Bi2(CO3)3 [R3m] | ML-r²SCAN+rVV10 | specific heat at constant volume at 298 K: 0.373 J g⁻¹ K⁻¹
Ra2VMo4O5F13 [C222] | ML-r²SCAN+U | specific heat at constant volume at 298 K: 0.417 J g⁻¹ K⁻¹
SrCoC [P4_2/mmc] | ML-DFT-r2SCAN | specific heat at constant volume at 298 K: 0.392 J g⁻¹ K⁻¹
Sc2InGa3O9 [P1] | ML-DFT-r2SCAN | specific heat at constant volume at 298 K: 0.512 J g⁻¹ K⁻¹
NiGeF6 [R-3] | ML-r²SCAN+U | specific heat at constant volume at 298 K: 0.646 J g⁻¹ K⁻¹
LiMnSb [P4/nmm] | ML-DFT-r2SCAN | specific heat at constant volume at 298 K: 0.374 J g⁻¹ K⁻¹
C29H35NO6 [P1] | ML-DFT-r2SCAN | specific heat at constant volume at 298 K: 1.23 J g⁻¹ K⁻¹
Ba4Lu9Ti4Fe12Bi3O48 [P4mm] | ML-DFT-r2SCAN | specific heat at constant volume at 298 K: 0.364 J g⁻¹ K⁻¹
Cu3S2O9 [I-4] | ML-DFT-r2SCAN | specific heat at constant volume at 298 K: 0.588 J g⁻¹ K⁻¹
LaGeBO5 stillwellite [P3_1] | ML-DFT-r2SCAN | specific heat at constant volume at 298 K: 0.438 J g⁻¹ K⁻¹
Sr3HoRhO6 [R-3c] | ML-DFT-r2SCAN | specific heat at constant volume at 298 K: 0.362 J g⁻¹ K⁻¹
Mg2Pb3Se4S4 [R3m] | ML-r²SCAN+rVV10 | specific heat at constant volume at 298 K: 0.273 J g⁻¹ K⁻¹